Estimated by a model fitted to DFT

Crystal  Method  Remark  Work of separation [J/m^2]
fcc Pt(110) on a cubic KTaO3(110) substrate  surrogate r2SCAN+rVV10  this method failed a lab check: work of separation  1.52
orthorhombic perovskite-structured NaTaO3(120)/Al(001) interface  surrogate r2SCAN+rVV10  this method failed a lab check: a work of adhesion's change between two substrates  0.67
rhombohedral Ni3Se2(01-12) on a tetragonal Nb5Te4(100) substrate  surrogate r2SCAN+rVV10  -  0.78
hexagonal Co(0001) on a tetragonal Sn(110) substrate  surrogate r2SCAN+rVV10  -  2.43
orthorhombic NiSi(001) on a monoclinic TiO(20-1) substrate  surrogate r2SCAN+rVV10  -  2.57
Pca21 HfO2(210) on R-3m LiCoO2(0001)  surrogate r2SCAN+rVV10  -  2
Pm-3m NiAl(110) on Fddd Ag2SO4(011)  surrogate r2SCAN+rVV10  this method failed a lab check: work of separation  1.9
β-W(100) on a cubic YZn(100) substrate  surrogate r2SCAN+rVV10  -  4.24
hexagonal Tm(0001) on a tetragonal AuI(001) substrate  surrogate r2SCAN+rVV10  this method failed a lab check: work of separation  1.82
rutile IrO2(100) on a WC-type ZrTe(11-20) substrate  surrogate r2SCAN+rVV10  -  3.56
orthorhombic CrB(111) on a FeB-type ZrGe(001) substrate  surrogate r2SCAN+rVV10  -  2.66
SiC(100) [F-43m] on a monoclinic NdSe2(100) substrate  surrogate r2SCAN+rVV10  -  2.42
orthorhombic P(010) on a monoclinic LaTaO4(100) substrate  surrogate r2SCAN+rVV10  -  0.47
fcc Pb(100) on a monoclinic Pd7Se2(10-1) substrate  surrogate r2SCAN+rVV10  -  1.99
Ta-terminated aluminium diboride-structured TaB2(0001)/Rh(001) interface  surrogate r2SCAN+rVV10  this method has passed no lab check, and failed one on pairs that react  6.74
rhombohedral B13C2(0001) on a tetragonal CuAu(001) substrate  surrogate r2SCAN+rVV10  -  3.39